Estimates from a network trained on simulations for materials that may not exist (not simulated directly):

When the (011) surface plane of MnRhZn4 in Immm is calculated with ML-r²SCAN, the work function φ is 4.2 eV.
We ran ML-r2SCAN+rVV10 on the Y6WO12(11-20)/In4Se3(100) interface (remark: this method failed a lab check) and found that its work of separation (WoS) is 1.0 J m-2.
When a Lu-on-Zn antisite defect in BaLu2ZnS5 in I4/mcm (in the growth that favours it most) is calculated with ML-r2SCAN with HSE06 band edges (remark: further charges may be stable), the formation energy (EF = Eg/2) is 1.3 eV.
We ran ML-r2SCAN+rVV10 on amorphous Si75Ta15B10 oxynitride with 41% N (remark: a learned potential made the glass) and found that its elastic modulus (E) is 123 GPa.
When amorphous Si31.8Li3.1O65.1 is calculated with ML-r²SCAN (remark: a learned potential made the glass), the static dielectric constant ε0 is 4.2.
When a K(110)/baryte-type BaSO4(001) stack is calculated with ML-r2SCAN+rVV10 with HSE06 band edges, the Schottky barrier Φn is 2.0 eV.
We ran ML-r²SCAN on Pt11Al9 in P2/m and found that its formation energy per atom is -1.0 eV atom⁻¹.
When CdScO(BO3) in Pnma is calculated with ML-r²SCAN (remark: without LO-TO splitting), the ω_max(Γ) is 1330 1/cm.